Estimates, from a fitted model

Columns: ML-estimated high-frequency dielectric constant; ML-estimated modulus of elasticity [GPa]; ML-estimated linear thermal expansion coefficient [10⁻⁶/K]; ML-estimated forbidden gap [electron volts]; ML-estimated Debye characteristic temperature [K]
Yb$_{2}$HgI$_{8}$ is 4.7 18 24 2.30 98.1
Rb$_{3}$Br$_{7}$ is 3.2 11 45 2.46 114
YSrAsO is 6.8 110 13 1.84 323
ZnHg$_{3}$Te$_{4}$ is 12 42 5.7 0.19 151
MnBi0.25Sb1.75Te4 is 30 44 16 0.17 165
Sr$_{6}$Cr$_{2}$Co$_{3}$N$_{8}$ is 7.3 110 14 0.62 354
Mn$_{3}$CoSb$_{2}$O$_{9}$ is 4.1 160 9 2.40 472
Si$_{0.2}$P$_{0.8}$ (P6$_{3}$/mmc) is 11 80 10 1.06 403
Ga$_{0.2}$Fe$_{0.8}$N is 12 170 7.4 0.61 497
S0.06Se0.94Zn is 6.0 76 8 2.65 277
Ba$_{2}$Cu(IO)$_{2}$ is 4.6 45 20 1.91 173
HgS$_{4}$Br$_{2}$O$_{6}$ is 3.8 24 25 3.20 179
NdAlTe3 is 9 49 15 1.08 194
Ba3Na22Cd3Sn2Sb14 is 10 36 27 0.67 210
Ca$_{0.5}$Cd$_{0.5}$F$_{2}$ is 2.2 90 18 7.94 377
osmium tetrafluoride (OsF$_{4}$) is 3.6 43 18 1.50 223
CuF is 3.4 37 10 2.63 233
Ba$_{0.8}$Cu$_{0.2}$F$_{2}$ is 2.3 66 17 3.95 279
PdS3 is 9 44 16 1.39 237
Cs5SnCl9 is 2.5 13 39 4.65 123
Zr3(BiS3)4 is 10 51 12 1.26 214
Ca$_{8}$Zr$_{5}$Br$_{3}$N$_{11}$ is 5.7 140 11 2.57 421
Se$_{4}$Cl$_{2}$O$_{5}$ is 3.8 25 34 3.58 195
Na2S0.1Se0.9 is 3.6 37 31 2.09 283
Na2Li3Cl5 is 2.6 42 41 8.60 353
K2ZnO2 is 2.9 51 21 3.73 309
TlLaO$_{2}$ is 5.4 71 13 2.85 222
NiHfF6 is 2.0 68 16 5.66 323
I$_{0.4}$Li$_{0.6}$Br is 3.8 15 39 2.08 138
gold triiodide (AuI$_{3}$) is 11 18 35 1.00 104
CoFeO$_{3}$ is 7.5 250 9 1.49 579
CsIn$_{3}$Cl$_{10}$ is 3.0 20 29 4.74 158